These calculated values have been blurred a little, so none is exact

Calculations on a nearest-neighbor pair of N at an O site and substitutional F on the O sublattice in wurtzite ZnO with approximate HSE06 (remark: F_O–N_O(+5) has rearranged away from the named sites; F_O–N_O(+5) may not be converged; the host may rearrange around N_O(+3)) yield an association energy for F_O(+1) + N_O(+3) + h⁺ → F_O–N_O(+5) of -1.28 eV.

With approximate HSE06, we obtain for a single Y atom replacing Hf paired with Li at an interstitial site at nearest-neighbour distance in monoclinic HfO2 a binding energy of the pair in charge state 0 of 0.11 eV.

Calculations on a complex of C at a N site and a Sc_Ga substitution in wurtzite GaN with approximate HSE06 (remark: the host may rearrange around C_N(+3)) yield an energy released by the reaction C_N(+3) + Sc_Ga(0) → C_N–Sc_Ga(+3) of 0.3 eV.

With approximate HSE06, we obtain for one Ge atom in place of a host La atom as a nearest neighbour of Si at a site normally held by La in hexagonal La2O3 a E_B (neutral) of 2.44 eV.

Calculations on Si occupying one N site with substitutional Si on the N site as its nearest neighbour in beta-Si3N4 (P63/m) with approximate HSE06 yield a complex binding energy, Si_N(+1) + Si_N(+1) → Si_N–Si_N(+2) of -0.08 eV.

Calculations on the B_Mg-V_Mg pair in rock-salt MgO with approximate HSE06 yield a binding energy (positive if they attract) (B_Mg(+1) + v_Mg(-1) → B_Mg–v_Mg(0)) of 1.18 eV.

Calculations on Pd on Si's site next to interstitial H in silicon with approximate HSE06 yield a binding energy (positive if they attract) (Pd_Si(0) + H_i(-1) → Pd_Si–H_i(-1)) of 1.69 eV.

With approximate HSE06, we obtain for the N_O-Zn_Ga complex in β-Ga2O3 a fixed-charge binding energy for N_O(+2) + Zn_Ga(0) → N_O–Zn_Ga(+2) of 1.54 eV.

With approximate HSE06, we obtain for N on O's site next to Sc on Hf's site in Hf0.5Zr0.5O2 in hafnia's polar orthorhombic form, with Hf and Zr in alternate (001) planes an energy gain upon N_O(+1) + Sc_Hf(-1) → N_O–Sc_Hf(0) of 0.27 eV.

Calculations on a complex of phosphorus on the silicon site and sulfur substituting for carbon in 4H-SiC with approximate HSE06 yield a binding energy of the +1 complex of 1.33 eV.

Calculations on one Zr atom in place of a host In atom immediately neighbouring an empty In lattice site in bixbyite In2O3 with approximate HSE06 yield a binding energy (positive if they attract) (between neutral defects) of 1.47 eV.

Calculations on an As vacancy paired with the B vacancy in cubic BAs with approximate HSE06 (remark: v_As–v_B can rearrange into a lower defect; v_As(+1) can rearrange into a lower defect) yield a binding energy evaluated at the valence band's top of 1.73 eV.

With approximate HSE06, we obtain for a vacancy of Se next to interstitial H in 2H-WSe2 (P63/mmc) a binding energy (positive if they attract) (between neutral defects) of 1.74 eV.

Calculations on P at a site normally held by C in the first coordination shell of S occupying one C site in diamond with approximate HSE06 yield a binding energy (positive if they attract) (P_C(+1) + S_C(0) → P_C–S_C(+1)) of -0.63 eV.

With approximate HSE06, we obtain for Nb replacing a Sn atom paired with the Sn vacancy in rutile SnO2 (P42/mnm) (remark: Nb_Sn–v_Sn can rearrange into a lower defect; v_Sn(-4) may not be converged; v_Sn can rearrange into a lower defect) a binding energy associated with Nb_Sn(+1) + v_Sn(-4) → Nb_Sn–v_Sn(-3) of 2.83 eV.

Calculations on the In_Ge-Li_i complex in diamond-cubic Ge (Fd-3m) with approximate HSE06 yield a binding energy (positive if they attract) (between neutral defects) of 0.83 eV.

Calculations on substitutional Y on the Al sublattice beside Ga substituting for Al in wurtzite AlN (P63mc) with approximate HSE06 yield a binding energy when E_F lies at mid-gap of 0.27 eV.

Calculations on a Ga_Al substitution paired with Hf on the Al site in α-Al2O3 with approximate HSE06 (remark: some electrons of Ga_Al–Hf_Al(-3) may be the host's own; some electrons of Ga_Al(-2) may be the host's own) yield a defect-pair binding energy for Ga_Al(-2) + Hf_Al(-1) → Ga_Al–Hf_Al(-3) of 0.48 eV.

With approximate HSE06, we obtain for the Al-on-Zr substitution and the O monovacancy on neighbouring sites in monoclinic ZrO2 a charge-conserving binding energy for Al_Zr(-1) + v_O(+1) → Al_Zr–v_O(0) of 0.24 eV.

Calculations on a complex of substitutional As on the Te site and Ag on the Cd sublattice at nearest-neighbour separation in zinc-blende CdTe with approximate HSE06 (remark: the host may rearrange around As_Te(+1)) yield a complex binding energy, Ag_Cd(0) + As_Te(+1) + h⁺ → Ag_Cd–As_Te(+2) of 0.71 eV.

Calculations on a boron atom occupying a silicon site beside an As_Si substitution in SiGe, ordered as zinc blende (the real alloy is random) with approximate HSE06 (remark: As_Si–B_Si(0) can rearrange into a lower defect; B_Si(-1) can rearrange into a lower defect) yield an equilibrium binding energy at the valence band's top of -0.02 eV.

Calculations on the 1NN complex of the V_S defect with Re on the Mo sublattice in bulk 2H-MoS2 with approximate HSE06 (remark: the donor level of Re_Mo is probably too deep) yield a binding energy (positive if they attract) (Re_Mo(+1) + v_S(-1) → Re_Mo–v_S(0)) of 0.95 eV.

With approximate HSE06, we obtain for F substituting for O paired with a H interstitial in Si2N2O (Cmc21) a reaction energy gain for F_O(+1) + H_i(+1) → F_O–H_i(+2) of -0.95 eV.

Calculations on the nearest-neighbour pair of O substituting for As and the In_Ga substitutional defect in zinc-blende GaAs with approximate HSE06 (remark: the host may rearrange around O_As(-1)) yield a complex binding energy for total charge -1 of 0.53 eV.

With approximate HSE06, we obtain for a vacant Ga site beside a Be atom occupying a Ga site in zinc-blende GaSb a charge-conserving binding energy for Be_Ga(-1) + v_Ga(-1) → Be_Ga–v_Ga(-2) of 0 eV.

Calculations on substitutional Si on the Al site paired with a single Ca atom replacing La at nearest-neighbour distance in rhombohedral LaAlO3 (R-3c) with approximate HSE06 yield a binding energy (Fermi level at the valence band's top) of 0.12 eV.

Calculations on Li substituting for Be immediately neighbouring a single O vacancy in wurtzite BeO (P63mc) with approximate HSE06 yield a binding energy (positive if they attract) (Li_Be(-1) + v_O(+1) → Li_Be–v_O(0)) of 1.45 eV.

With approximate HSE06, we obtain for C on B's site next to Mg on B's site in hexagonal BN a pair binding energy for a Fermi level at mid-gap of 1.73 eV.

With approximate HSE06, we obtain for a nearest-neighbor pair of a V_S vacancy and substitutional N on the S sublattice in 2H-WS2 (P63/mmc) a binding energy in the neutral charge state of 0.44 eV.

Calculations on a nearest-neighbor pair of a N_O substitution and substitutional Al on the Si sublattice in alpha-quartz SiO2 with approximate HSE06 yield a complex binding energy for total charge -2 of -1.71 eV.

Calculations on the Ge_Y-O_i pair in cubic Y2O3 (Ia-3) with approximate HSE06 (remark: the host may rearrange around Ge_Y–O_i(+3)) yield a binding energy associated with Ge_Y(+1) + O_i(+2) → Ge_Y–O_i(+3) of 0.48 eV.

Calculations on a complex of silicon substituting for aluminum and a vacancy on the arsenic site in cubic AlAs with approximate HSE06 (remark: Si_Al–v_As can rearrange into a lower defect) yield a binding energy (positive if they attract) (Fermi level at the conduction band's bottom) of 1.05 eV.